Rough figures, taken from calculations and perturbed at random

Calculations on interstitial In diffusion in Si in Fd-3m (diamond-cubic, charge +1) with approximate r2SCAN yield a migration energy (in all three dimensions) of 1.31 eV.
With approximate HSE06, we obtain for Ge in place of one Si atom paired with Ge in place of one Si atom in α-quartz SiO2 (remark: Ge_Si–Ge_Si(-2) has rearranged away from the named sites; some electrons of Ge_Si–Ge_Si(-2) may be the host's own; the host may rearrange around Ge_Si–Ge_Si(-2)) a defect-pair binding energy for Ge_Si(-1) + Ge_Si(-1) → Ge_Si–Ge_Si(-2) of 0.52 eV.
With approximate HSE06, we obtain for Ba on Hf's site next to La on Hf's site in m-HfO2 (remark: the host may rearrange around Ba_Hf–La_Hf(0); the host may rearrange around Ba_Hf(+1); a lower state of Ba_Hf(+1) may be missing; the host may rearrange around La_Hf(+2)) a binding energy (positive if they attract) (Fermi level at the host's own trapped hole's level) of -0.85 eV.
Calculations on N substituting for O adjacent to a vacancy left by a missing O atom in HfZrO4 in Pc (an ordered alloy) with approximate HSE06 (remark: a level of N_O–v_O may be missing) yield a binding energy (positive if they attract) (N_O(-1) + v_O(+2) → N_O–v_O(+1)) of 0.52 eV.
Calculations on the Ta_Zr-V_Zr complex in monoclinic ZrO2 with approximate HSE06 (remark: v_Zr can rearrange into a lower defect) yield a binding energy (positive if they attract) (Fermi level at the conduction band's bottom) of -0.05 eV.
Calculations on one Si atom in place of a host Al atom adjacent to Ge substituting for Al in alpha-Al2O3 in R-3c with approximate HSE06 yield a neutral-state association energy of 3.1 eV.
With approximate HSE06, we obtain for a hydrogen atom at an interstitial site beside substitutional tin on the gallium sublattice in β-Ga2O3 in C2/m a binding energy of the pair in charge state +2 of -0.28 eV.
With approximate HSE06, we obtain for Si on Ga's site next to a vacancy of Ga in wurtzite GaN an energy released by the reaction Si_Ga(+1) + v_Ga(-1) → Si_Ga–v_Ga(0) of 0.64 eV.
Calculations on the 1NN complex of a single Li atom replacing Zn with a single Al atom replacing Ga in InGaZnO4 in P2/m (an ordered alloy) with approximate HSE06 yield a stabilization energy of the pair in Al_Ga(0) + Li_Zn(-1) → Al_Ga–Li_Zn(-1) of 0.28 eV.
With approximate HSE06, we obtain for N on O's site next to a vacancy of Zn in wurtzite ZnO (remark: N_O–v_Zn(+3) can rearrange into a lower defect; N_O–v_Zn can rearrange into a lower defect; the host may rearrange around N_O(+3)) a pair binding energy (N_O(+3) + v_Zn(0) → N_O–v_Zn(+3)) of 5.56 eV.
Calculations on a complex of Si substituting for In and Sn in place of one In atom in In0.5Ga0.5As, with In and Ga in alternate (001) planes (the real alloy is mostly random) with approximate HSE06 yield a binding energy (positive if they attract) (between neutral defects) of -0.07 eV.
Calculations on interstitial W diffusion in MoS2 in P63/mmc (bulk 2H, charge 0, unpaired electrons: 2) with approximate r2SCAN (remark: r2SCAN's barrier changed by +0.12 eV from the smaller supercell to the larger, so it may not be converged in the cell's size; In r2SCAN a form with the displaced host atom further from the guest, or the host further rearranged, lies up to 0.1 eV below the lowest compact form) yield a hopping barrier for long-range diffusion (within the (0 0 1) plane) of 1.02 eV.
Calculations on C occupying one N site with C substituting for N as its nearest neighbour in wurtzite AlN with approximate HSE06 (remark: C_N–C_N(+4) may not be converged) yield a binding energy for C_N(+1) + C_N(+3) → C_N–C_N(+4) of 3.95 eV.
Calculations on F in place of one O atom next to a vacancy on the O site in antiferrodistortive SrTiO3 with approximate HSE06 (remark: sensitive to the host's soft mode; the perfect host can distort, which the reference lacks) yield a binding energy at E_F = the conduction band's bottom of -0.11 eV.
Calculations on P on Se's site next to P on Se's site in 2H-WSe2 with approximate HSE06 (remark: P_Se–P_Se(0) has its parts in two layers; P_Se–P_Se(-1) has its parts in two layers) yield a distance of the 0/-1 level below the conduction band of 1.04 eV.
With approximate r2SCAN, we obtain for interstitial Zr in the +2 charge state in CaF2 in Fm-3m (fluorite-type, unpaired electrons: 2) (remark: r2SCAN's barrier changed by -0.58 eV from the smaller supercell to the larger, so it may not be converged in the cell's size; The lowest form's or the saddle's largest moves, in the smaller cell and then in HSE06, add up to over 0.8 Å, so HSE06's value is less sure) a long-range migration barrier (in all three dimensions) of 3.18 eV.